Estimates from a network trained on simulations for possibly hypothetical materials:

We ran ML-r2SCAN+rVV10 on BaCd2Mo3Se3O18 in P-421m (remark: without LO-TO splitting) and found that its highest zone-center phonon is 973 cm-1.
We ran ML-DD-RSH-CAM on a vacancy on the N sublattice in (HXe)(CN) in R3m (remark: further charges may be stable) and found that its transition level above valence band (+1/0) is 2.65 eV.
We ran ML-hybrid DFT (HSE06) on Br16F16Se2 in P21/c and found that its predicted band gap is 2.92 eV.
When amorphous B0.53Si0.47OxNy (N/(N+O) = 0.28) is calculated with ML-r2SCAN+rVV10 (remark: a learned potential made the glass), the density is 2.14 g/cm³.
We ran ML-r2SCAN+rVV10 with HSE06 band edges on I4/mmm Gd2BiO2(001) on Fm-3m K2PdCl6(100) (remark: this method failed a lab check; 4f levels left out) and found that its electron barrier is 0.52 eV.
When In3Co4Ni6O17 in C2/m is calculated with ML-r2SCAN+U, the hole mass is 3.4 m_e.
When BSe2 in Pnma is calculated with ML-DFT (r2SCAN), the formation energy is -0.12 eV/atom.
We ran ML-r2SCAN+rVV10 with HSE06 band edges on MAX-phase Ti2AlN(0001) on top of rhombohedral YOF(0001) (remark: this method failed a lab check) and found that its electron barrier is 1.76 eV.